{"formula": "Au3SrSi", "sg": "No. 129", "xc": "ML-DFT-r2SCAN", "cohesive energy [eV/atom]": 4.0}
{"formula": "Ti8Cu2N2O7", "sg": "Pmm2", "xc": "ML-DFT-r2SCAN", "daylight through a 10 nm film [%]": 34}